Estimated by a model fitted to DFT

Formula; Method; Remark; Work of interfacial separation [J/m^2]
tetragonal NbAs(001) deposited on WC-type MoP(0001); ML-r2SCAN+rVV10; -; 5
orthorhombic VB(010) deposited on hexagonal NbB2(0001); ML-r2SCAN+rVV10; -; 5.8
hexagonal Tc(10-11) deposited on orthorhombic YCuS2(100); ML-r2SCAN+rVV10; this method failed a lab check: work of separation; 2.1
rhombohedral HgIn(01-12) deposited on cubic FeCo(110); ML-r2SCAN+rVV10; -; 2.4